Calculated results with some random noise added

approximate HSE06 predicts that the F_O–v_Hf pair in ferroelectric orthorhombic HfO2 (remark: F_O–v_Hf can rearrange into a lower defect; v_Hf(-4) may not be converged; v_Hf can rearrange into a lower defect) has a binding energy (positive if bound) for F_O• + v_Hf′′′′ → (F_O–v_Hf)′′′ of 2.02 eV. approximate HSE06 gives the Mg_Si–S_C pair in 4H-SiC a binding energy (positive if bound) for neutral pair from neutral constituents of 6.09 eV.